Surrogate-model predictions

3C-SiC, Mo_Si substitution beside B replacing a Si atom
functional: ML-HSE06
binding energy in the neutral charge state: 1.81 eV

HfZrO4 (Pc), Ag at a site normally held by Hf immediately neighbouring N on the O sublattice, an ordered alloy
functional: ML-predicted HSE06
neutral binding energy: 3.96 eV

α-Al2O3 (R-3c), Li at an interstitial site with Hf substituting for Al as its nearest neighbour
functional: estimated HSE06
binding energy associated with Hf_Al(-1) + Li_i(+1) → Hf_Al–Li_i(0): 1.61 eV

zinc-blende AlAs, Sc_Al-Cr_i complex
functional: ML-HSE06
reaction energy gain for Sc_Al(0) + Cr_i(+1) → Sc_Al–Cr_i(+1): 0.26 eV

C (Fd-3m), Na_C-Te_C pair
functional: ML-predicted HSE06
pair binding energy (Na_C(0) + Te_C(+2) → Na_C–Te_C(+2)): 4.54 eV

wurtzite GaN, extra Ga atom between lattice sites in the first coordination shell of a single N interstitial
functional: ML-estimated HSE06
charge-neutral pair binding energy: 3.03 eV

bixbyite Y2O3, single Se atom replacing O as a nearest neighbour of one Li atom in an interstitial position
functional: ML-HSE06
binding energy with pair and constituents neutral: 0.31 eV

zinc-blende GaAs, Ta on the Ga sublattice paired with an interstitial H atom at nearest-neighbour distance
functional: ML-HSE06
binding energy associated with Ta_Ga(+2) + H_i(+1) → Ta_Ga–H_i(+3): -0.5 eV

rutile SnO2, Ta substituting for Sn directly beside substitutional K on the Sn site
functional: estimated HSE06
binding energy with pair and constituents neutral: 3.13 eV

zinc-blende InP, Cl_P-Nb_In pair
functional: ML-estimated HSE06
binding energy for Cl_P(+1) + Nb_In(0) → Cl_P–Nb_In(+1): 0.68 eV

diamond cubic Si (Fd-3m), B on Si's site next to interstitial Li
functional: ML-HSE06
binding energy (positive if they attract) (B_Si(-1) + Li_i(+1) → B_Si–Li_i(0)): 0.34 eV

rock-salt MgO, first-neighbour pair formed by Sn occupying one Mg site and the Li interstitial
functional: estimated HSE06
binding energy for all-neutral constituents: 0.82 eV

sinoite (Si2N2O), H at an interstitial site as a nearest neighbour of the N monovacancy
functional: ML-estimated HSE06
binding energy (positive if they attract) (v_N(-1) + H_i(-1) → v_N–H_i(-2)): 0.38 eV

zinc-blende SiGe (F-43m), Ge atom at an interstitial site next to an O_i interstitial, an ordered alloy
functional: ML-HSE06
binding energy of the +2 complex: 0.72 eV

zinc-blende BAs, nearest-neighbour pair of the V_As defect and substitutional Mg on the B site
functional: surrogate HSE06
complex binding energy with E_F at the conduction band's bottom: 1.27 eV

zincite (ZnO), Ag substituting for Zn with substitutional Ti on the Zn site as its nearest neighbour
functional: surrogate HSE06
binding energy of the pair in charge state +1: 1.11 eV

bixbyite Sc2O3, Cl substituting for O paired with interstitial Na
functional: estimated HSE06
charge-conserving binding energy for Cl_O(+3) + Na_i(+1) → Cl_O–Na_i(+4): -0.52 eV

zinc-blende ZnSe, B_Zn-Li_Zn complex
functional: ML-predicted HSE06
binding energy of the 0 complex: 0.52 eV

diamond-cubic Ge (Fd-3m), interstitial O adjacent to the Be_i defect
functional: ML-predicted HSE06
binding energy for Be_i(+2) + O_i(0) → Be_i–O_i(+2): 0.58 eV

cubic BN, 1NN complex of the Cu interstitial with Al at a site normally held by B
functional: surrogate HSE06
complex binding energy with E_F at the conduction band's bottom: 0.78 eV

alpha-quartz SiO2 (P3221), complex of N in place of one O atom and Y substituting for Si
functional: ML-predicted HSE06
binding energy for all-neutral constituents: 1.69 eV

hexagonal La2O3, Sn_La-O_i pair
functional: ML-estimated HSE06
pair binding energy (Sn_La(+1) + O_i(-2) → Sn_La–O_i(-1)): 0.88 eV

monoclinic HfO2 (P21/c), N occupying one O site and a single Cr interstitial side by side
functional: surrogate HSE06
association energy for N_O(+4) + Cr_i(+3) → N_O–Cr_i(+7): -1.8 eV

zircon, ZrSiO4, one Mn atom in place of a host Zr atom directly beside a vacancy on the Zr sublattice
functional: estimated HSE06
fixed-charge binding energy (q = +1): 0.49 eV

In0.5Ga0.5As, with In and Ga in alternate (001) planes (the real alloy is mostly random), Al on In's site next to Li on Ga's site
functional: ML-HSE06
neutral-state association energy: 0.06 eV

bulk 2H-MoS2, nearest-neighbour configuration of the As-on-Mo substitution and one O atom in place of a host S atom
functional: estimated HSE06
fixed-charge binding energy for As_Mo(-1) + O_S(0) → As_Mo–O_S(-1): 0.22 eV

beta-Si3N4, complex of interstitial Mn and an extra, interstitial O atom
functional: ML-predicted HSE06
reaction energy gain for Mn_i(+2) + O_i(0) → Mn_i–O_i(+2): 1.23 eV

HfSiO4 (I41/amd), nearest-neighbor pair of C replacing a Hf atom and As in place of one O atom
functional: surrogate HSE06
binding energy (positive if they attract) (Fermi level at the conduction band's bottom): 0.69 eV

wurtzite AlN, As on N's site next to W on Al's site
functional: ML-HSE06
binding energy (attraction positive) for As_N(0) + W_Al(0) → As_N–W_Al(0): 0.95 eV

monoclinic ZrO2, B replacing a Zr atom next to substitutional Ti on the Zr sublattice
functional: ML-estimated HSE06
reaction energy gain for B_Zr(+2) + Ti_Zr(+1) → B_Zr–Ti_Zr(+3): 0.26 eV

fluorite CaF2, Te on F's site next to interstitial Ni
functional: surrogate HSE06
pair binding energy (Te_F(0) + Ni_i(+1) → Te_F–Ni_i(+1)): 1.38 eV

InGaZnO4 (P2/m), In substituting for Zn next to the Sn-on-Zn substitution, an ordered alloy
functional: estimated HSE06
association energy for In_Zn(+1) + Sn_Zn(+1) + e⁻ → In_Zn–Sn_Zn(+1): -0.15 eV